Calculated results with some random noise added

According to approximate HSE06, Si substituting for Ga directly beside the N monovacancy in wurtzite GaN [P63mc] has a binding energy evaluated at mid-gap of -1.56 eV.

According to approximate HSE06, the F_O-Y_Ge pair in α-quartz GeO2 [P3121] (remark: Y_Ge can rearrange into a lower defect) has an equilibrium binding energy at mid-gap of 2.17 eV.

At the approximate HSE06 level, B substituting for Ga beside As in place of one Ga atom in zinc-blende GaAs shows a binding energy (positive if they attract) (As_Ga(0) + B_Ga(0) → As_Ga–B_Ga(0)) of -0.01 eV.

According to approximate HSE06, Ca on Hf's site next to interstitial F in baddeleyite-type HfO2 (remark: Ca_Hf–F_i(-1) can rearrange into a lower defect; the host may rearrange around Ca_Hf–F_i(-1); Ca_Hf–F_i can rearrange into a lower defect; the host may rearrange around Ca_Hf(0); F_i can rearrange into a lower defect) has a stabilization energy of the pair in Ca_Hf(0) + F_i(-1) → Ca_Hf–F_i(-1) of 1.55 eV.

At the approximate HSE06 level, the F_i-F_i pair in zinc-blende SiGe (an ordered alloy) (remark: F_i–F_i(0) can rearrange into a lower defect; F_i(+1) can rearrange into a lower defect; F_i can rearrange into a lower defect) shows a complex binding energy, F_i(-1) + F_i(+1) → F_i–F_i(0) of 1.19 eV.

According to approximate HSE06, the first-neighbour pair formed by a single F atom replacing O and an empty Al lattice site in α-Al2O3 (remark: v_Al can rearrange into a lower defect) has an energy gain upon F_O(+1) + v_Al(-3) → F_O–v_Al(-2) of 2.08 eV.

According to approximate HSE06, a nearest-neighbor pair of a Ti_Si substitution and boron replacing a silicon atom in β-Si3N4 has a stabilization energy of the pair in B_Si(0) + Ti_Si(0) → B_Si–Ti_Si(0) of 0.01 eV.

At the approximate HSE06 level, one Al atom in place of a host Ti atom paired with interstitial H at nearest-neighbour distance in rutile TiO2 [P42/mnm] (remark: sensitive to the host's soft mode) shows a binding energy associated with Al_Ti(0) + H_i(+1) → Al_Ti–H_i(+1) of 0.21 eV.

According to approximate HSE06, an Al_Hf substitution next to a Mg atom occupying a Hf site in HfZrO4 [Pc] (an ordered alloy) has a binding energy (positive if they attract) (Al_Hf(-1) + Mg_Hf(-2) → Al_Hf–Mg_Hf(-3)) of 0.03 eV.

According to approximate HSE06, the 1NN complex of the As-on-C substitution with one P atom in place of a host C atom in diamond (C) (remark: As_C–P_C(-1) has rearranged away from the named sites; the host may rearrange around As_C–P_C(-1)) has a complex binding energy, As_C(0) + P_C(0) + e⁻ → As_C–P_C(-1) of 3.57 eV.

At the approximate HSE06 level, a nearest-neighbor pair of a Te atom occupying a Si site and a Se_Si substitution in silicon shows a pair binding energy (Se_Si(+1) + Te_Si(+1) → Se_Si–Te_Si(+2)) of 1.24 eV.

At the approximate HSE06 level, a V_Sn vacancy paired with a vacant Sn site in litharge-type SnO (remark: v_Sn–v_Sn(-4) may not be converged) shows a binding energy for E_F pinned at the conduction band's bottom of -0.45 eV.

At the approximate HSE06 level, the first-neighbour pair formed by a single Zr atom replacing Y and the Zr-on-Y substitution in cubic Y2O3 [Ia-3] shows a binding energy evaluated at the host's own trapped hole's level of -0.14 eV.

At the approximate HSE06 level, the F-on-O substitution directly beside Zr at a site normally held by Sc in bixbyite Sc2O3 shows a binding energy (positive if they attract) (F_O(0) + Zr_Sc(-1) → F_O–Zr_Sc(-1)) of 0.09 eV.

According to approximate HSE06, the O_As-Te_As complex in zinc-blende AlAs (remark: the host may rearrange around O_As–Te_As(0)) has a charge-neutral pair binding energy of 1.59 eV.

According to approximate HSE06, a Nb_Sn substitution next to the Sn vacancy in rutile SnO2 (remark: the host may rearrange around Nb_Sn–v_Sn(0); Nb_Sn–v_Sn can rearrange into a lower defect; v_Sn(0) can rearrange into a lower defect; the host may rearrange around v_Sn(0); v_Sn can rearrange into a lower defect) has a binding energy, neutral complex from neutral partners of 3.33 eV.